Within ML-r2SCAN+rVV10 with HSE06 band edges, Au(001) on La2O3(0001) (A-type sesquioxide structure) is found to have an electron barrier of 3.0 eV.
NiAl(110) on BaSO4(001) (baryte structure) was studied in ML-r2SCAN+rVV10 with HSE06 band edges, where its electron barrier equals 3.9 eV.
Within ML-r2SCAN+rVV10 with HSE06 band edges, the rhombohedral perovskite-structured LaAlO3 (11−20)–Re (0001) interface is found to have an electron barrier of 1.6 eV.
Within ML-r2SCAN+rVV10 with HSE06 band edges, the wurtzite-structured GaN (11−20)–W (110) interface is found to have an electron barrier of 1.0 eV.
the GeO2 (101) (rutile type)–Nb (110) interface was studied in ML-r2SCAN+rVV10 with HSE06 band edges, where its electron barrier equals 0.4 eV.
Within ML-r2SCAN+rVV10 with HSE06 band edges, the rutile-structured MgF2 (110)–Ru (0001) interface is found to have an electron barrier of 3.1 eV.
the BN (110) (zinc blende type)–Sn (100) interface was studied in ML-r2SCAN+rVV10 with HSE06 band edges, where its electron barrier equals 2.3 eV.
the litharge-structured SnO (001)–TiAl (101) interface was studied in ML-r2SCAN+rVV10 with HSE06 band edges, where its electron barrier equals -0.2 eV.
K(110) on Li3PO4(110) (lithiophosphate structure) was studied in ML-r2SCAN+rVV10 with HSE06 band edges, where its electron barrier equals 2.6 eV.
the pseudobrookite-structured Ta3N5 (110)–Zr (0001) interface was studied in ML-r2SCAN+rVV10 with HSE06 band edges, where its electron barrier equals 0.2 eV.
the scheelite-structured SrMoO4 (112)–Ni (001) interface was studied in ML-r2SCAN+rVV10 with HSE06 band edges, where its electron barrier equals 1.0 eV.
Within ML-r2SCAN+rVV10 with HSE06 band edges, the litharge-structured SnO (001)–Ni (111) interface is found to have an electron barrier of -0.2 eV.
Pt(001) on LaPO4(001) (monazite structure) was studied in ML-r2SCAN+rVV10 with HSE06 band edges, where its electron barrier equals 4.2 eV.
the scheelite-structured BaWO4 (101)–Cu (001) interface was studied in ML-r2SCAN+rVV10 with HSE06 band edges, where its electron barrier equals 2.4 eV.
Within ML-r2SCAN+rVV10 with HSE06 band edges, the orthorhombic perovskite-structured LaInO3 (001)–Ni (111) interface is found to have an electron barrier of 1.6 eV.
Within ML-r2SCAN+rVV10 with HSE06 band edges, the Sr-ended orthorhombic perovskite-structured SrHfO3 (101)–Os (0001) interface is found to have an electron barrier of 2.8 eV.
the Al2O3 (0001) (corundum type)–Rh (111) interface was studied in ML-r2SCAN+rVV10 with HSE06 band edges, where its electron barrier equals 5.7 eV.
the TiO2-ended cubic perovskite-structured BaTiO3 (001)–CuZn (110) interface was studied in ML-r2SCAN+rVV10 with HSE06 band edges, where its electron barrier equals 0.0 eV.
Within ML-r2SCAN+rVV10 with HSE06 band edges, La(001) on SiO2(001) (α-cristobalite structure) is found to have an electron barrier of 2.4 eV.
the orthorhombic perovskite-structured YAlO3 (100)–Pt (001) interface was studied in ML-r2SCAN+rVV10 with HSE06 band edges, where its electron barrier equals 4.0 eV.
the BN (0001) (layered boron nitride type)–Ni (111) interface was studied in ML-r2SCAN+rVV10 with HSE06 band edges, where its electron barrier equals 3.1 eV.
the BaO-ended cubic perovskite-structured BaTiO3 (001)–Zn (0001) interface was studied in ML-r2SCAN+rVV10 with HSE06 band edges, where its electron barrier equals 1.0 eV.
Within ML-r2SCAN+rVV10 with HSE06 band edges, Cu(001) on BaWO4(001) (scheelite structure) is found to have an electron barrier of 1.9 eV.
Within ML-r2SCAN+rVV10 with HSE06 band edges, the rock salt-structured MgO (001)–CuAu (101) interface is found to have an electron barrier of 4.1 eV.